Approximate values: calculated results with some random noise added.

Going by approximate HSE06, the (+1/−2) charge transition level below the CBM for the vacancy–Hf complex (v_Al–Hf_Al) in rhombohedral AlLaO₃ (R3̄c) (remark: the host may rearrange around Hf_Al–v_Al(+1)) should be about 4.81 eV.
System: the H–vacancy complex (Hᵢ–v_Ga) in beta-Ga₂O₃ (remark: v_Ga–H_i can rearrange into a lower defect); functional: approximate HSE06; (−1/−2) charge transition level above the VBM: about 2.35 eV.
Within the approximate HSE06 approximation, the (+1/−1) charge transition level above the VBM for the vacancy–Sn complex (v_Ga–Sn_In) in GaInO₄Zn (P2/m, an ordered alloy) (remark: the host may rearrange around Sn_In–v_Ga(+1)) takes the value about 1.53 eV.
Applied to In in place of Ge or Si at the interface of Ge on Si0.25Ge0.75(001) (1.59×10¹⁴ per cm²) (remark: the alloy is an ordered stand-in), approximate r2SCAN gives the E_seg (relative to bulk Si₀.₂₅Ge₀.₇₅) as about -0.1 eV.
The E_seg per defect that approximate r2SCAN (Ansatz, on a learned potential's structure, mesh ang: 32) assigns to a Σ13(320) grain boundary in Rh with S in hole 1 and P for its roomy atom and P for its tight atom is about -1.40 eV.
For substitutional B on Si site 2 of plane 5, with 4 Si nearest neighbors, in sample 20 of an amorphous Ti₀.₅₀Si₀.₅₀ contact to Si, the approximate r2SCAN (VASP, relaxed, k points: 4) ΔSBH for electrons is about 1.01 eV.
